{"formula": "β-Al1.25Ga0.75O3/β-In0.25Ga1.75O3 on β-Al1.25Ga0.75O3(010)", "xc": "an ML model of a dielectric-dependent hybrid + SOC", "remark": "this method failed a lab check", "valence band discontinuity ΔE_v (positive if higher in β-Al1.25Ga0.75O3) [eV]": -0.10}
{"formula": "β-Al0.25In0.5Ga1.25O3/β-(AlxGa1−x)2O3 (x = 0.375) heterojunction, coherently strained to (010)-oriented β-Ga2O3", "xc": "an ML model of a dielectric-dependent hybrid + SOC", "remark": "this method failed a lab check", "valence band discontinuity ΔE_v (positive if higher in β-Al0.25In0.5Ga1.25O3) [eV]": 0.12}
{"formula": "YInO3/Sr0.5Pb0.5Zr0.5Sn0.5O3 on Sr0.5Pb0.5Zr0.5Ti0.5O3(001)", "xc": "an ML model of a dielectric-dependent hybrid + SOC", "remark": "this method failed a lab check", "valence band discontinuity ΔE_v (positive if higher in YInO3) [eV]": -0.36}
{"formula": "β-(InxGa1−x)2O3 (x = 0.125)/β-Al2O3 heterojunction, coherently strained to (001)-oriented β-AlGaO3", "xc": "an ML model of a dielectric-dependent hybrid + SOC", "remark": "this method failed a lab check", "valence band discontinuity ΔE_v (positive if higher in β-In0.25Ga1.75O3) [eV]": 0.40}
{"formula": "β-(InxGa1−x)2O3 (x = 0.125)/β-(AlxGa1−x)2O3 (x = 0.625) heterojunction, coherently strained to (−201)-oriented β-Al1.5In0.5O3", "xc": "an ML model of a dielectric-dependent hybrid + SOC", "remark": "this method failed a lab check", "valence band discontinuity ΔE_v (positive if higher in β-In0.25Ga1.75O3) [eV]": 0.40}
{"formula": "β-(AlxGa1−x)2O3 (x = 0.75)/β-AlGaO3 heterojunction, coherently strained to (010)-oriented β-In0.25Ga1.75O3", "xc": "an ML model of a dielectric-dependent hybrid + SOC", "remark": "this method failed a lab check", "valence band discontinuity ΔE_v (positive if higher in β-Al1.5Ga0.5O3) [eV]": -0.12}
{"formula": "Ba0.5Sr0.5Sn0.5Ge0.5O3/CaSnO3 heterojunction, coherently strained to (001)-oriented K0.5Na0.5TaO3", "xc": "an ML model of a dielectric-dependent hybrid + SOC", "remark": "this method failed a lab check", "valence band discontinuity ΔE_v (positive if higher in Ba0.5Sr0.5Sn0.5Ge0.5O3) [eV]": 0.55}
{"formula": "La0.5Y0.5Al0.25Sc0.75O3/Sr0.5Pb0.5Zr0.5Sn0.5O3 heterojunction, coherently strained to (001)-oriented LaScO3", "xc": "an ML model of a dielectric-dependent hybrid + SOC", "remark": "this method failed a lab check", "valence band discontinuity ΔE_v (positive if higher in La0.5Y0.5Al0.25Sc0.75O3) [eV]": -0.55}
{"formula": "Sr0.5Ca0.5HfO3/NaSbO3 on Ca0.5Pb0.5Zr0.5Ge0.5O3(001)", "xc": "an ML model of a dielectric-dependent hybrid + SOC", "remark": "this method failed a lab check", "valence band discontinuity ΔE_v (positive if higher in Sr0.5Ca0.5HfO3) [eV]": 0.33}
{"formula": "β-AlGaO3/β-Al2O3 heterojunction, coherently strained to (−201)-oriented β-AlGaO3", "xc": "an ML model of a dielectric-dependent hybrid + SOC", "remark": "this method failed a lab check", "valence band discontinuity ΔE_v (positive if higher in β-AlGaO3) [eV]": 0.27}
{"formula": "PbHf0.75Sn0.25O3/Ba0.5Sr0.5ZrO3 on KNbO3(001)", "xc": "an ML model of a dielectric-dependent hybrid + SOC", "remark": "this method failed a lab check", "valence band discontinuity ΔE_v (positive if higher in PbHf0.75Sn0.25O3) [eV]": 1.05}
{"formula": "β-Al1.25In0.25Ga0.5O3/β-Al1.25In0.5Ga0.25O3 heterojunction, coherently strained to (001)-oriented β-Ga2O3", "xc": "an ML model of a dielectric-dependent hybrid + SOC", "remark": "this method failed a lab check", "valence band discontinuity ΔE_v (positive if higher in β-Al1.25In0.25Ga0.5O3) [eV]": -0.12}